# Machine-learning estimates for known or invented materials (not simulated directly)

crystal & symmetry & system & theory & remark & result \\
\hline
tetragonal Y$_{4}$Cu$_{2}$SiGe$_{6}$P$_{2}$Se$_{9}$ & I$\bar{4}$m2, No. 119 & - & ML-r²SCAN & - & plasma frequency 2.32 eV \\
MgTe–CdSeTe (87.5% Te) heterointerface on CdTe(001) & - & - & ML-HSE06 + SOC & this method failed a lab check & electron barrier from the first layer into the second -1.18 eV \\
tetragonal Sc$_{10}$ZnAsPd$_{5}$Ru$_{3}$ & P4mm, No. 99 & - & ML-r²SCAN & - & plasma frequency 3.72 eV \\
ErGa2 on Si(001) & - & - & ML-r2SCAN with HSE06 band edges & this method failed a lab check; 4f levels left out & electron barrier 0.18 eV \\
(1$\bar{1}$0)-oriented triclinic Cu$_{2}$Mo$_{3}$Se$_{4}$ surface & P$\bar{1}$, No. 2 & - & ML-r²SCAN & - & work function 5.08 eV \\
amorphous S$_{6}$Sb$_{28}$Si$_{16}$Te$_{50}$ & - & - & ML-r2SCAN+D3 & a learned potential made the glass & estimated gap without tail states 1.24 eV \\
NiV6Mo3 & P21/m & (10-2) surface & ML-RPBE & - & adsorption energy of H by RPBE -0.83 eV \\
monoclinic SrCoHSeO$_{6}$ & P2$_{1}$/c, No. 14 & - & ML-r²SCAN & - & shear modulus 34.6 GPa \\
(100)-oriented tetragonal Pa$_{2}$SnTe$_{6}$Au$_{2}$S surface & P4mm, No. 99 & - & ML-r2SCAN+rVV10 & - & surface energy 0.42 J/m2 \\
(110)-oriented cubic Rb$_{3}$NbSe$_{4}$ surface & I$\bar{4}$3m, No. 217 & - & ML-r2SCAN+rVV10 & - & surface energy 0.30 J/m2 \\
(10$\bar{1}$4)-oriented rhombohedral CeZnP$_{2}$ surface & R$\bar{3}$m, No. 166 & - & ML-RPBE & - & adsorption energy of H by RPBE -0.18 eV \\
tetragonal HfMg$_{2}$Fe$_{3}$NiSb$_{3}$ & P4/nmm, No. 129 & - & ML-r²SCAN & - & plasma frequency 2.33 eV \\
NaAlF$_{4}$(010) grown on hexagonal MoTe$_{2}$(0001) & - & - & ML-r2SCAN+rVV10 with HSE06 band edges & - & valence offset (film less substrate) -4.72 eV \\
hexagonal BeSe & P6$_{2}$22, No. 180 & - & ML-r2SCAN+rVV10 & - & mean lattice thermal conductivity with one isotope of each element at 300 K by the Boltzmann equation in r2SCAN 30.1 W/(m K) \\
orthorhombic VGa$_{2}$ & Fddd, No. 70 & Ga vacancy hopping, path: the easiest & ML-r2SCAN on a learned potential's paths & - & migration barrier 0.33 eV \\
tetragonal Ca$_{3}$Al$_{4}$CoPd$_{13}$Au$_{2}$ & P4/mmm, No. 123 & - & ML-r²SCAN & - & plasma frequency 3.52 eV \\
amorphous As$_{24}$S$_{76}$ & - & - & an ML model of a learned potential & - & density 2.56 g/cm³ \\
single-layer WSSe (S side down)/Ru(11$\bar{2}$0) & - & - & ML-r2SCAN+rVV10 with HSE06 band edges & this method failed a lab check & electron barrier 0.80 eV \\
cubic Al$_{8}$SbN$_{7}$ & F$\bar{4}$3m, No. 216 & - & ML-r²SCAN & - & mean lattice thermal conductivity with one isotope of each element at 300 K by the Boltzmann equation in r2SCAN 61 W/(m K) \\
Si$_{0.0625}$Ge$_{0.875}$Sn$_{0.0625}$–SiGe (34.375% Ge) heterointerface on Si$_{0.75}$Ge$_{0.25}$(001) & - & - & ML-HSE06 + SOC & this method failed a lab check & electron barrier from the first layer into the second -0.21 eV \\
Na(100) grown on hexagonal GaN(11$\bar{2}$0), lattice match 2 & - & - & ML-r2SCAN+rVV10 & this method failed a lab check & work of separation 0.95 J/m² \\
triclinic BeGaB$_{3}$O$_{7}$ & P$\bar{1}$, No. 2 & migration of the B interstitial, ion charge: 1, path: the easiest & ML-r2SCAN on a learned potential's paths & - & migration barrier 0.99 eV \\
RaPbSe2O7 & P-1 & - & ML-HSE06 & - & estimated band gap 5.03 eV \\
orthorhombic Y$_{3}$TiCu$_{4}$ & Pmma, No. 51 & - & ML-r²SCAN & - & formation energy -0.14 eV/atom \\